amorphous Sb16Ge23Se53Te8 by ML-hybrid DFT (HSE06) (remark: a learned potential made the glass) => estimated gap without tail states 1.92 eV
melt-quenched amorphous Te23.8Ta11.7O39.3N25.1 by ML-hybrid DFT (HSE06) (remark: a learned potential made the glass) => estimated gap with tail states 2.64 eV
amorphous Si91Ta9 oxynitride with 25% N by ML-DFT (r2SCAN) (remark: a learned potential made the glass) => estimated gap with tail states 2.65 eV
melt-quenched amorphous silicon lanthanum aluminum oxide (Si0.56La0.32Al0.12O1.78) by ML-DFT (r2SCAN) (remark: a learned potential made the glass) => estimated gap with tail states 4.51 eV
amorphous Si92Al6Ti2 oxide by ML-hybrid DFT (HSE06) (remark: a learned potential made the glass) => estimated gap with tail states 5.51 eV
melt-quenched amorphous silicon aluminum yttrium oxide (Si0.67Al0.2Y0.13O1.835) by ML-hybrid DFT (HSE06) (remark: a learned potential made the glass) => estimated gap with tail states 5.88 eV
melt-quenched amorphous Ge-Se-Te-Si (32 at.% Se, 21 at.% Te and 6 at.% Si, balance Ge) by ML-r2SCAN+D3 (remark: a learned potential made the glass) => estimated gap without tail states 1.29 eV
melt-quenched amorphous S-Ge-Ga-Si (16 at.% Ge, 16 at.% Ga and 8 at.% Si, balance S) by ML-hybrid DFT (HSE06) (remark: a learned potential made the glass) => estimated gap without tail states 2.86 eV
amorphous Si14Se86 by ML-hybrid DFT (HSE06) (remark: a learned potential made the glass) => estimated gap without tail states 2.42 eV
melt-quenched amorphous scandium silicon yttrium oxide (Sc0.56Si0.39Y0.05O1.695) by ML-hybrid DFT (HSE06) (remark: a learned potential made the glass) => estimated gap with tail states 5.51 eV
melt-quenched amorphous silicon yttrium aluminum oxide (Si0.51Y0.33Al0.16O1.755) by ML-hybrid DFT (HSE06) (remark: a learned potential made the glass) => estimated gap with tail states 5.75 eV
melt-quenched amorphous Se-As-Ge (14 at.% As and 7 at.% Ge, balance Se) by ML-r2SCAN+D3 (remark: a learned potential made the glass) => estimated gap without tail states 1.67 eV
melt-quenched amorphous Si23.7Y8.1Ti5.2O49.1N13.9 by ML-hybrid DFT (HSE06) (remark: a learned potential made the glass) => estimated gap with tail states 3.56 eV
melt-quenched amorphous Se-Sb-Ge (13 at.% Sb and 11 at.% Ge, balance Se) by ML-hybrid DFT (HSE06) (remark: a learned potential made the glass) => estimated gap without tail states 1.95 eV
melt-quenched amorphous Si27.5Y5.8Al5.4O40.5N20.8 by ML-DFT (r2SCAN) (remark: a learned potential made the glass) => estimated gap with tail states 3.59 eV
melt-quenched amorphous Sb-Ge-Se-As (29 at.% Ge, 29 at.% Se and 12 at.% As, balance Sb) by ML-r2SCAN+D3 (remark: a learned potential made the glass) => estimated gap without tail states 1.13 eV